Estimates for ideal, clean interfaces

When hexagonal BN (0001) covered by orthorhombic NiSi (011) is calculated with ML-estimated r2SCAN+rVV10 (remark: this method failed a lab check: work of separation), the work of separation is 0.38 J/m².
We ran ML-estimated r2SCAN+rVV10 on orthorhombic Ca3SiO (001) covered by fcc Rh (111) (remark: this method failed a lab check: work of separation) and found that its work of separation is 2.14 J/m².
We ran ML-estimated r2SCAN+rVV10 on tetragonal ZrH2 (101) covered by orthorhombic ScGe (001) and found that its work of separation is 1.75 J/m².
We ran ML-estimated r2SCAN+rVV10 on monoclinic ZrS3 (001) covered by monoclinic ScTaO4 (110) and found that its work of separation is 0.38 J/m².
When tetragonal NbAs (001) covered by orthorhombic CrB (010) is calculated with ML-estimated r2SCAN+rVV10, the work of separation is 4.66 J/m².
When 1:2 ordered perovskite Ba3MgNb2O9 (01-11) covered by tetragonal Ba4Sb2O (001) is calculated with ML-estimated r2SCAN+rVV10, the work of separation is 0.97 J/m².
When δ-Ni2Si (101) covered by tetragonal Pd4Se (110) is calculated with ML-estimated r2SCAN+rVV10, the work of separation is 3.72 J/m².
We ran ML-estimated r2SCAN+rVV10 on fluorite-type NiSi2 (110) covered by AlB2-type YSi2 (11-20) and found that its work of separation is 1.46 J/m².
We ran ML-estimated r2SCAN+rVV10 on orthorhombic CsCuO (100) covered by fcc Pd (111) (remark: this method failed a lab check: work of separation) and found that its work of separation is 1.24 J/m².
We ran ML-estimated r2SCAN+rVV10 on orthorhombic MgGeN2 (010) covered by orthorhombic Pd2B (110) (remark: this method failed a lab check: work of separation) and found that its work of separation is 1.44 J/m².
We ran ML-estimated r2SCAN+rVV10 on orthorhombic SrNbO3 (100) covered by cubic Co2MnSi (110) and found that its work of separation is 2.56 J/m².
When Fd-3m NdPt2(111) on R-3m PtTe(0001) is calculated with ML-estimated r2SCAN+rVV10, the work of separation is 1.84 J/m².
When cubic TiC (100) covered by hexagonal AlB2 (10-12) is calculated with ML-estimated r2SCAN+rVV10, the work of separation is 3.17 J/m².
When orthorhombic Bi2GeO5 (100) covered by hexagonal MoN (10-10) is calculated with ML-estimated r2SCAN+rVV10 (remark: this method failed a lab check: work of separation), the work of separation is 1.62 J/m².
When orthorhombic W2C (010) covered by L21 Co2MnGe (111) is calculated with ML-estimated r2SCAN+rVV10, the work of separation is 5.21 J/m².
When hexagonal YB2 (11-20) covered by orthorhombic ScGe (010) is calculated with ML-estimated r2SCAN+rVV10, the work of separation is 2.3 J/m².